Machine-learning estimates for materials that may not exist (not first-principles results).

When H migration by the vacancy mechanism in Sr2Mn2OSe2H2 [I4/mmm] (charge: -1, path: the easiest) is calculated with ML-r2SCAN on a learned potential's paths, the migration barrier is 0.58 eV.
When rhombohedral CaLaAsTe [No. 160] is calculated with ML-r2SCAN, the shear modulus is 32.0 GPa.
We ran ML-r2SCAN+rVV10 on ZrTeS4 in bilayer form (remark: this method failed a lab check) and found that its work of separation is 0.254 J/m².
We ran an ML model of the study of a defect (r2SCAN, against HSE06's band edges) on substitutional Zn on the Cu site (ZnCu) in luzonite Cu3AsS4 (remark: further charges may be stable) and found that its defect's formation energy in mid-gap, under the growth that favours it is 0.66 eV.